Estimated by a model fitted to DFT

crystal, method, remark, ideal work of separation [J/m²]
Co2MnGa(110) on top of Nb3Si2(100), estimated r2SCAN+rVV10, -, 3.95
hexagonal La(0001) on top of NbGa3(001), estimated r2SCAN+rVV10, -, 2.7
Ni3B(010) on top of YbPd(110), estimated r2SCAN+rVV10, -, 3.04
CuAl(001) on top of Ti3InN(110), estimated r2SCAN+rVV10, -, 3.79
YB6(111) on top of BaSnO3(100), estimated r2SCAN+rVV10, this method failed a lab check: work of separation, 1.85
HgIn(10-14) on top of WSi2(001), estimated r2SCAN+rVV10, -, 1.59
FePd(001) on top of Ir4Si5(001), estimated r2SCAN+rVV10, -, 3.98
Mo3Ge(100) on top of BaZrO3(100), estimated r2SCAN+rVV10, this method failed a lab check: work of separation, 1.74
P-3m1 Ta2C(01-11) on Fm-3m SrO(100), estimated r2SCAN+rVV10, this method failed a lab check: work of separation, 0.96
CrB(021) on top of cubic C(111), estimated r2SCAN+rVV10, this method failed a lab check: work of separation, 6.34
I41/amd Sn(100) on R-3m Al4C3(0001), estimated r2SCAN+rVV10, this method failed a lab check: work of separation, 0.7
LaVO4(001) on top of BaTe(100), estimated r2SCAN+rVV10, -, 0.68
NbC(100) on top of MnPS3(001), estimated r2SCAN+rVV10, this method failed a lab check: work of separation, 0.69
VB2(10-12) on top of TaN(10-10) (P-62m), estimated r2SCAN+rVV10, -, 3.93
Mg(10-10) on top of HfB12(100), estimated r2SCAN+rVV10, -, 2.77
Pd4Se(001) on top of TaSi2(10-11), estimated r2SCAN+rVV10, -, 4.37
Ba(110) on MgO(110) (rock salt structure), estimated r2SCAN+rVV10, this method failed a lab check: a work of adhesion's change between two substrates, 1.43
Pm-3m RuAl(100) on F-43m InP(100), estimated r2SCAN+rVV10, this method failed a lab check: work of separation, 4.96
YSF(0001) on top of CaGeN2(110), estimated r2SCAN+rVV10, -, 1.36
ZrNi3(10-11) on top of Ta2Ni(101), estimated r2SCAN+rVV10, -, 5.42
Ti3AlC2(0001) on top of HfB12(111), estimated r2SCAN+rVV10, -, 8.4
hexagonal La(0001) on top of CoGa(110), estimated r2SCAN+rVV10, -, 2.8
SiSe2(010) on top of Li2PdO2(001), estimated r2SCAN+rVV10, -, 0.25
Cu(111) on top of KNdTe2(10-11), estimated r2SCAN+rVV10, this method failed a lab check: work of separation, 0.79
Ho(0001) on top of NbO(100), estimated r2SCAN+rVV10, -, 3.13
ScPt3(100) on top of hexagonal Si3N4(10-10), estimated r2SCAN+rVV10, this method failed a lab check: work of separation, 2.97
NbAs2(001) on top of K2Se3(110), estimated r2SCAN+rVV10, this method failed a lab check: work of separation, 1.41
In(001) on top of NiF2(100), estimated r2SCAN+rVV10, this method failed a lab check: work of separation, 0.43
P63/mcm Ta5N6(10-10) on Pnma Ca2SiO4(100), estimated r2SCAN+rVV10, this method failed a lab check: work of separation, 1.48
Pb(001) on Ta-ended Ta2AlC(0001) (211 MAX structure), estimated r2SCAN+rVV10, "this method has passed no lab check, and failed one on pairs that react", 2.55
TiH2(101) on top of AlInN2(010) [wurtzite (10-10)], estimated r2SCAN+rVV10, this method failed a lab check: work of separation, 2.69
TiB2(10-12) on top of ScNiSb(110), estimated r2SCAN+rVV10, this method failed a lab check: work of separation, 2.72